Properties predicted by machine learning for materials that may not exist

We ran ML-r2SCAN+rVV10 with HSE06 band edges on a Rh<sub>2</sub>S<sub>3</sub>(001) (Pbcn)/ZnS(110) (F-43m) stack and found that its hole barrier from the film into the substrate is 0.9 eV.

When amorphous silicon sodium zirconium oxide (Si<sub>0.69</sub>Na<sub>0.26</sub>Zr<sub>0.05</sub>O<sub>1.61</sub>) is calculated with ML-r2SCAN+rVV10 (remark: a learned potential made the glass), the formation energy per atom is -2.9 eV/atom.

When single-layer MoSe<sub>2</sub> contacted by TiS<sub>2</sub> is calculated with ML-r2SCAN+rVV10, the work of separation without relaxation is 0.3 J m-2.

When amorphous zirconium aluminum zinc oxide (Zr<sub>0.68</sub>Al<sub>0.18</sub>Zn<sub>0.14</sub>O<sub>1.77</sub>) is calculated with ML-r2SCAN with HSE06's shift (remark: a learned potential made the glass; this method failed a lab check), the predicted Tauc gap is 5.2 eV.

When Y<sub>3</sub>RuBi<sub>6</sub> in #4 is calculated with ML-r2SCAN+rVV10, the formation enthalpy is -0.6 eV/atom.

We ran ML-r2SCAN+U on La<sub>2</sub>NiSnO<sub>6</sub> in #14 and found that its formation enthalpy is -2.8 eV/atom.

We ran ML-HSE06 on BaMg<sub>2</sub>Tl<sub>6</sub>Te<sub>2</sub>Se<sub>4</sub> in #166 and found that its predicted band gap is 0.9 eV.

When amorphous magnesium silicon phosphorus germanium oxide (Mg<sub>0.33</sub>Si<sub>0.29</sub>P<sub>0.24</sub>Ge<sub>0.14</sub>O<sub>1.79</sub>) is calculated with ML-r2SCAN+rVV10 (remark: a learned potential made the glass), the Young's modulus is 72 GPa.

We ran ML-r2SCAN+rVV10 on Tm<sub>2</sub>GeS<sub>4</sub> in #1 (remark: 4f levels left out) and found that its predicted band gap is 1.2 eV.

We ran ML-RPBE on a (21-30)-oriented surface of La<sub>3</sub>Cu<sub>2</sub>AgIn<sub>3</sub> in #189 and found that its C adsorption energy (RPBE) is 2.3 eV.

When amorphous boron silicon titanium aluminum oxide (B<sub>0.47</sub>Si<sub>0.31</sub>Ti<sub>0.17</sub>Al<sub>0.05</sub>O<sub>1.74</sub>) is calculated with ML-r2SCAN (remark: a learned potential made the glass), the static relative permittivity is 5.1.

When Hf<sub>5</sub>TiC<sub>5</sub> in #12 is calculated with ML-r2SCAN, the modulus of elasticity in shear is 158 GPa.

When YIrIn in #189 is calculated with ML-r2SCAN, the modulus of elasticity in shear is 37 GPa.

We ran ML-r2SCAN+rVV10 on ZrMoO<sub>5</sub> in #2 and found that its modulus of elasticity in shear is 45 GPa.

We ran ML-HSE06+SOC on the GaP<sub>0.5</sub>Sb<sub>0.5</sub>/In<sub>0.6875</sub>Ga<sub>0.3125</sub>P heterojunction on a (001) ZnTe substrate (remark: this method failed a lab check) and found that its hole barrier from the first layer into the second layer is 0.5 eV.

We ran ML-r2SCAN+rVV10 with HSE06 band edges on the Fe(110)/Li<sub>2</sub>O(110) interface and found that its Schottky barrier height for electrons is 3.1 eV.

When amorphous silicon boron barium yttrium oxide (Si<sub>0.59</sub>B<sub>0.18</sub>Ba<sub>0.13</sub>Y<sub>0.1</sub>O<sub>1.73</sub>) is calculated with ML-r2SCAN with HSE06's shift (remark: a learned potential made the glass; this method failed a lab check), the predicted Tauc gap is 6.6 eV.

We ran ML-HSE06 on RbPb<sub>2</sub>Co<sub>2</sub>F<sub>11</sub> in #44 and found that its predicted band gap is 3.5 eV.

We ran ML-r2SCAN on an amorphous SiO<sub>2</sub>/HfO<sub>2</sub> stack with an oxide layer whose cations are 50% gadolinium and 50% rubidium (remark: a learned potential made the glass; this method failed a lab check; the HfO2 is largely crystalline) and found that its ΔV<sub>T</sub> is -1.23 V.

When LiBiF<sub>4</sub> in #125 is calculated with ML-r2SCAN, the electronic part of the relative permittivity (ε<sub>el</sub>) is 2.9.

We ran ML-r2SCAN+rVV10 on monolayer GaS on Ag(110) and found that its work of separation without relaxation is 0.5 J m-2.

When KY<sub>3</sub>Mg<sub>3</sub>Sb<sub>4</sub> in #139 is calculated with ML-r2SCAN+rVV10, the ω<sub>p</sub> is 2.7 eV.

We ran ML-r2SCAN on a (11-22)-oriented surface of Ti<sub>5</sub>Ge<sub>3</sub>N in #193 and found that its surface energy σ is 1.9 J m-2.

When Ag4MoF10 in Cm is calculated with ML-r2SCAN, the m<sub>h</sub> is 4 mₑ.

When a (10-14)-oriented surface of CsCuH<sub>2</sub> in #166 is calculated with ML-r2SCAN+rVV10, the ionization potential is 2.8 eV.

When K<sub>3</sub>AgGe<sub>2</sub>O<sub>6</sub> in #12 is calculated with ML-r2SCAN, the m<sub>h</sub> is 4 mₑ.

We ran ML-r2SCAN on Cu<sub>2</sub>AlYS<sub>4</sub> in #82 and found that its directionally averaged lattice thermal conductivity κ<sub>l</sub> at 300 K for a monoisotopic composition (Peierls–Boltzmann equation, r2SCAN) is 1.3 W/(m K).

When the In–P antisite pair in InSiPSe in #186 (charge: 0) is calculated with ML-r2SCAN, the total energy change on exchanging the positions of two nearby atoms is 1.9 eV.

We ran ML-r2SCAN with HSE06 band edges on TiPdGe on ZnSe(110) (remark: this method failed a lab check) and found that its Schottky barrier height for electrons is 0.8 eV.

When amorphous Si-La-O (cation ratio Si:La = 79:21) is calculated with ML-r2SCAN+rVV10 (remark: a learned potential made the glass), the mass per unit volume is 3.2 g cm⁻³.

When Cr<sub>4</sub>GaSnN<sub>2</sub> in #187 is calculated with ML-r2SCAN, the room-temperature resistivity is 58 μΩ-cm.

We ran ML-r2SCAN with HSE06 band edges on a Ti<sub>2</sub>In<sub>5</sub> contact to 3C-SiC(001) (remark: this method failed a lab check) and found that its Schottky barrier height for electrons is 0.4 eV.